Approximate values from a learned model for real and hypothetical materials (not first-principles results):

double-layer Y5As2Se4 | ML-r2SCAN+rVV10 (remark: this method failed a lab check) | work of separation: 0.320 J/m²
bilayer BiFeGe3 | ML-r2SCAN+rVV10 (remark: this method failed a lab check) | work of separation: 0.395 J/m²
double-layer FeBr3 | ML-r2SCAN+rVV10 (remark: this method failed a lab check) | work of separation: 0.202 J/m²
double-layer PbF4 | ML-r2SCAN+rVV10 (remark: this method failed a lab check) | work of separation: 0.437 J/m²
bilayer AuAgCl4 | ML-r2SCAN+rVV10 (remark: this method failed a lab check) | work of separation: 0.233 J/m²
double-layer CuC2NH2Br | ML-r2SCAN+rVV10 (remark: this method failed a lab check) | work of separation: 0.269 J/m²
double-layer VAg3Sb2(OH)6 | ML-r2SCAN+rVV10 (remark: this method failed a lab check) | work of separation: 0.479 J/m²
double-layer TaTe3 | ML-r2SCAN+rVV10 (remark: this method failed a lab check) | work of separation: 0.404 J/m²